Estimates from a network trained on simulations for known or invented materials (not first-principles results)

| Formula | Space group | Theory | Debye characteristic temperature [K] |
|---|---|---|---|
| Ni$_3$MgN | Pm$\bar{3}$m, cubic | ML-r2SCAN | 496 |
| Pd4PtSr5 | P4/mmm | ML-r2SCAN | 202 |
| Pd$_3$Ir$_2$C$_2$ | C2/m, monoclinic | ML-r2SCAN | 314 |
| K$_8$Nb$_6$O$_{19}$ | R$\bar{3}$m, rhombohedral | ML-r2SCAN | 454 |
| Sr$_3$Ni$_2$O$_5$ | P$\bar{1}$, triclinic | ML-r2SCAN+U | 460 |
| Sr$_7$Br$_3$ | P6$_3$mc, hexagonal | ML-r2SCAN | 156 |
| Mn$_7$BiMo$_2$Pt$_5$W$_4$ | P4/mmm, tetragonal | ML-r2SCAN | 300 |
| Ti$_3$AlZn$_4$ | Pmmm, orthorhombic | ML-r2SCAN | 451 |
| La$_2$Cu$_3$AuGa$_4$ | P$\bar{4}$m2, tetragonal | ML-r2SCAN | 267 |
| K21Mn2WN14O33 | P21/m | ML-r2SCAN+U | 317 |
| Pd1 Se2 Ti1 | P-6m2 | ML-r2SCAN | 262 |
| NiTi$_{11}$O$_{24}$ | Pmmm, orthorhombic | ML-r2SCAN+U | 772 |
| Sr$_6$IrF$_{12}$ | R$\bar{3}$, rhombohedral | ML-r2SCAN | 297 |
| Hf9Mn3Ir7RuW2 | F-43m | ML-r2SCAN | 315 |
| GeSiB$_5$ | Cm, monoclinic | ML-r2SCAN | 899 |
| Ti$_9$In$_{10}$Ga$_6$Ru$_5$ | P$\bar{4}$3m, cubic | ML-r2SCAN | 325 |
| Sc$_2$Ag$_3$Al | Cmmm, orthorhombic | ML-r2SCAN | 282 |
| Ru$_4$KSb$_{12}$ | Im$\bar{3}$, cubic | ML-r2SCAN | 286 |
| Zn4LaGa5 | P4/mmm | ML-r2SCAN | 266 |
| NdNiAsN | P4/nmm | ML-r2SCAN | 416 |
| Ca$_5$CuAl$_4$Si$_5$ | P$\bar{6}$m2, hexagonal | ML-r2SCAN | 482 |
| H29C21Cl3O7 | P21 | ML-r2SCAN+rVV10 | 289 |
| GaSnTaO6 | P-31c | ML-r2SCAN | 555 |
| C$_7$H$_8$CuITa$_2$O$_2$ | P$\bar{1}$, triclinic | ML-r2SCAN+rVV10 | 214 |